Task: estimate the ML-r2SCAN meta-GGA result for Na<sub>2</sub>La<sub>2</sub>S<sub>3</sub>O (space group No. 122) (remark: without LO-TO splitting).
Answer: highest zone-center phonon 390 cm-1

Q: What does ML-r2SCAN meta-GGA give for an isolated Si impurity in hafnium metal (space group No. 194)?
A: The heat of solution from its element is -0.6 eV.

Q: What does ML-r²SCAN+rVV10 give for (Ga<sub>2</sub>O<sub>3</sub>)<sub>0.504</sub>(SiO<sub>2</sub>)<sub>0.391</sub>(ZrO<sub>2</sub>)<sub>0.105</sub> glass (remark: a learned potential made the glass)?
A: The Young's modulus is 94 GPa.

Q: What does ML-r2SCAN meta-GGA give for the (02-21) surface of MgNb2Ti9 (space group R-3m)?
A: The surface energy is 2.0 J/m2.

Task: estimate the ML-HSE06 hybrid DFT result for ScSbSe<sub>3</sub> (space group No. 62).
Answer: predicted band gap 1.7 eV

Q: What does ML-r²SCAN+rVV10 give for Cr(110) on WB(110) (α-MoB structure) (remark: this method failed a lab check)?
A: The work of separation is 4.3 J/m².

Task: estimate the ML-r²SCAN with hybrid band edges result for amorphous Ti2P2O9 on GaN (remark: a learned potential made the glass; this method failed a lab check).
Answer: electron barrier 1.6 eV

Task: estimate the ML-r²SCAN+rVV10 result for (HfO<sub>2</sub>)<sub>0.6</sub>(SiO<sub>2</sub>)<sub>0.25</sub>(SnO<sub>2</sub>)<sub>0.15</sub> glass (remark: a learned potential made the glass).
Answer: density 7.1 g/cm³

Q: What does ML-r2SCAN meta-GGA give for the Ge–Mn antisite pair in Mn<sub>13</sub>Ge<sub>2</sub> (space group No. 2) (charge: 0)?
A: The energy to exchange two nearby atoms is 0.4 eV.

Q: What does ML-r2SCAN meta-GGA give for Y<sub>4</sub>Sn<sub>2</sub>Ge (space group No. 12)?
A: The resistivity at 300 K is 93 μΩ cm.

Task: estimate the ML-r2SCAN meta-GGA result for MgSiP2 (space group Pna21) (at 300 K).
Answer: isotopically pure lattice thermal conductivity 22 W/(m K)

Task: estimate the ML model of a learned potential result for (SiO<sub>2</sub>)<sub>0.656</sub>(TiO<sub>2</sub>)<sub>0.233</sub>(Y<sub>2</sub>O<sub>3</sub>)<sub>0.072</sub>(Sc<sub>2</sub>O<sub>3</sub>)<sub>0.039</sub> glass.
Answer: density 3.0 g/cm³

Task: estimate the ML-r²SCAN+rVV10 result for monolayer WSi<sub>2</sub>N<sub>4</sub> on a Sn(101) electrode.
Answer: unrelaxed work of separation 0.3 J/m²

Task: estimate the ML-r²SCAN+rVV10 with HSE06 band edges result for Pt<sub>3</sub>Sn(111) on top of Hf-terminated orthorhombic perovskite-type SrHfO<sub>3</sub>(010).
Answer: electron barrier 3.2 eV

Q: What does an ML model of a dielectric-dependent hybrid + SOC give for BaHf0.5Ti0.5O3/Ba0.5Sr0.5Zr0.75Sn0.25O3 on SrHfO3(001) (remark: this method failed a lab check)?
A: The hole barrier from the first layer into the second is 0.5 eV.

Q: What does ML-r2SCAN meta-GGA give for Zr4AlTl2B14 (space group P-3m1)?
A: The shear modulus is 72 GPa.

Task: estimate the ML-HSE06 hybrid DFT result for Mg6TiO8 (space group Fm-3m).
Answer: electronic permittivity 3.2

Task: estimate the ML-r²SCAN+rVV10 result for a (011) slab of Na<sub>2</sub>TlNbS<sub>4</sub> (space group No. 42).
Answer: ionization potential 5.4 eV

Task: estimate the ML-HSE06 on a learned potential's paths result for migration of the cerium interstitial in CeMoO<sub>4</sub> (space group No. 88) (ion charge: 2, path: the easiest).
Answer: migration barrier 1.6 eV

Task: estimate the ML-r²SCAN+rVV10 with HSE06 band edges result for Ni on In's site in BaIn2Se4 (space group Fddd) (remark: further charges may be stable).
Answer: transition level above valence band (0/-1) 1.0 eV

Q: What does ML-r²SCAN+rVV10 give for monolayer WSe<sub>2</sub> on a Sc(0001) electrode?
A: The unrelaxed work of separation is 1.8 J/m².

Task: estimate the ML-r²SCAN with hybrid band edges result for amorphous Ge0.8Be0.2O1.8 on GaN (remark: a learned potential made the glass; this method failed a lab check).
Answer: electron barrier 1.2 eV

Task: estimate the ML-r2SCAN meta-GGA result for La<sub>3</sub>ZnO (space group No. 176).
Answer: plasma frequency 2.4 eV

Q: What does ML-r2SCAN meta-GGA give for NbMoNi<sub>6</sub> (space group No. 25)?
A: The plasma frequency is 3.2 eV.